Machine-learning estimates, not calculations

rhombohedral chromium germanium telluride (0001)/rhombohedral yttrium oxyfluoride (0001) interface; ML-estimated r2SCAN+rVV10; work of separation: 0.37 J/m²
L12 VRh₃(111)/cubic scandium dodecaboride (111) interface; ML-estimated r2SCAN+rVV10; work of separation: 5.84 J/m²
cubic vanadium nitride (100)/monoclinic Cu₂SiS₃(010) interface; ML-estimated r2SCAN+rVV10 (remark: this method failed a lab check: work of separation); work of separation: 0.8 J/m²
tetragonal dititanium nitride (110)/orthorhombic Ca₃GeO(121) interface; ML-estimated r2SCAN+rVV10 (remark: this method failed a lab check: work of separation); work of separation: 1.95 J/m²
P4/mbm Ta3B2(110) on P-3m1 SnSe2(0001); ML-estimated r2SCAN+rVV10 (remark: this method failed a lab check: work of separation); work of separation: 3.39 J/m²
NaCl-type indium monotelluride (100)/orthorhombic Fe₃Al₂Si₄(001) interface; ML-estimated r2SCAN+rVV10; work of separation: 1.56 J/m²
barium tungstate (101)/cerium(001) interface; ML-estimated r2SCAN+rVV10 (remark: this method failed a lab check: a work of adhesion's change between two substrates); work of separation: 0.81 J/m²
cubic FeCo(110)/cubic dititanium carbide (110) interface; ML-estimated r2SCAN+rVV10; work of separation: 3.47 J/m²
A15 trichromium silicide (100)/hexagonal iron monostannide (0001) interface; ML-estimated r2SCAN+rVV10; work of separation: 4.39 J/m²
Pmmn Ag3Sn(021) on Pm-3m TiRe(110); ML-estimated r2SCAN+rVV10; work of separation: 3.19 J/m²
tetragonal Pt₃Ge(101)/hexagonal beryllium oxide (0001)A interface; ML-estimated r2SCAN+rVV10 (remark: this method failed a lab check: work of separation); work of separation: 1.32 J/m²
Pbam Ru5Si3(100) on P63/mmc Ru(0001); ML-estimated r2SCAN+rVV10; work of separation: 4.88 J/m²
P-6m2 TaN(10-10) on Fm-3m ScAs(100); ML-estimated r2SCAN+rVV10; work of separation: 0.87 J/m²
P6/mmm ThNi2(10-10) on F-43m ZnS(110); ML-estimated r2SCAN+rVV10 (remark: this method failed a lab check: work of separation); work of separation: 1.86 J/m²
I41/amd WB(001) on P42/mnm SnO2(110); ML-estimated r2SCAN+rVV10 (remark: this method failed a lab check: work of separation); work of separation: 1.54 J/m²
I4/mcm Ta2Si(101) on P42/mnm MoO2(100); ML-estimated r2SCAN+rVV10; work of separation: 2.49 J/m²
orthorhombic ZrGeTe₄(010)/chalcopyrite magnesium germanium phosphide (110) interface; ML-estimated r2SCAN+rVV10; work of separation: 0.37 J/m²
cubic strontium chloride (111)/cubic barium fluoride (111) interface; ML-estimated r2SCAN+rVV10; work of separation: 0.43 J/m²
barium tungstate (101)/beryllium(0001) interface; ML-estimated r2SCAN+rVV10 (remark: this method failed a lab check: a work of adhesion's change between two substrates); work of separation: 0.44 J/m²
tetragonal cobalt distannide (101)/tetragonal potassium tetrafluoroaluminate (001) interface; ML-estimated r2SCAN+rVV10 (remark: this method failed a lab check: work of separation); work of separation: 0.16 J/m²
cubic V₃Sn(100)/tetragonal NbPd₃(101) interface; ML-estimated r2SCAN+rVV10; work of separation: 4.34 J/m²
body-centered cubic niobium(100)/monoclinic scandium disilicate (010) interface; ML-estimated r2SCAN+rVV10 (remark: this method failed a lab check: work of separation); work of separation: 1.73 J/m²
body-centered cubic potassium(110)/tetragonal Zr₂Ni(110) interface; ML-estimated r2SCAN+rVV10; work of separation: 0.92 J/m²
cubic LaNi₂(100)/cubic Sc₃InN(100) interface; ML-estimated r2SCAN+rVV10; work of separation: 2.49 J/m²
cubic MgPd(110)/hexagonal Hf₅Al₃N(101̄0) interface; ML-estimated r2SCAN+rVV10; work of separation: 3.21 J/m²
beryllium oxide (101̄0)/strontium(111) interface; ML-estimated r2SCAN+rVV10 (remark: this method failed a lab check: a work of adhesion's change between two substrates); work of separation: 0.51 J/m²
nickel disilicide (111)/rhodium(111) interface; ML-estimated r2SCAN+rVV10 (remark: this method has passed no lab check, and failed one on pairs that react); work of separation: 4.29 J/m²
cubic LaRh₂(111)/cubic SrHg(100) interface; ML-estimated r2SCAN+rVV10; work of separation: 2.08 J/m²
body-centered cubic molybdenum(110)/orthorhombic cadmium diphosphide (100) interface; ML-estimated r2SCAN+rVV10 (remark: this method failed a lab check: work of separation); work of separation: 2.16 J/m²
cubic MgAg(110)/tetragonal copper gallium diselenide (101) interface; ML-estimated r2SCAN+rVV10 (remark: this method failed a lab check: work of separation); work of separation: 1.09 J/m²
hexagonal Zr₅Al₃C(101̄0)/trigonal cadmium metaarsenate (101̄0) interface; ML-estimated r2SCAN+rVV10 (remark: this method failed a lab check: work of separation); work of separation: 4.44 J/m²
silicon carbide (110) [F4̄3m]/orthorhombic perovskite yttrium scandate (100) interface; ML-estimated r2SCAN+rVV10; work of separation: 2.66 J/m²